Estimates, from a fitted model

# ML-estimated band-gap energy [electron-volts]; ML-estimated ion-clamped dielectric constant
CsMg0.53W1.47O6, 3.94 3.4
SnAgP2S6, 2.06 7.0
TaBS4, 2.03 7.5
CaAg2GeSe4, 1.42 7.5
Zn0.63Cd0.37WO4, 3.78 4.5
Sb0.75TeAs0.25PSe2, 1.09 15
CaGe0.2Si0.8O3 (P21/c, No. 14), 6.33 2.8
BaNa2SiS4, 4.24 4.1
Cs2Sn2S5, 2.62 4.4
CsSnI2Cl, 1.55 5.9
CdMg2P2, 1.77 9
Sc0.81Fe1.19O3, 1.98 5.1
Ba9Lu8Hf2O25, 4.95 3.9
SiClO2, 6.07 2.4
Cs0.98Na0.02Sr2Nb3O10, 3.36 4.3
Na2HoGa3Se6, 2.26 5.9
BiSe0.9S0.1Br, 1.58 9
Ba0.96Sr0.04O, 4.23 3.8
Ca2AlSbO6 (P21/c, No. 14), 4.75 3.5
Ag2P6Pd3S19, 1.72 6.3
SrCdSO, 2.76 4.6
CsPb0.8Cd1.2Br5, 3.40 3.6
La0.88Ca0.12CoO3, 0.66 6.5
CoH12O14F2, 2.94 2.7
InSi3SbS6, 2.29 6.0
Na2TeWO6, 3.94 3.5
LiH4IO2, 4.92 2.6
BaGeTl2Se4 (P31, No. 144), 1.83 7.1
Sb2S0.4Te2.6 (Pnma, No. 62), 0.45 37
AgTa3(SO6)2, 3.52 4.0
Cd0.75Mg0.25S, 2.98 4.7
LaOCl0.93I0.07, 5.46 4.0